Neural-network predictions (not first-principles results):

ML-HSE06 gives a (100) slab of CsGaP$_2$O$_7$ [P2$_1$/c] (from the bulk band edges) a valence band maximum below the vacuum level of 8.37 eV.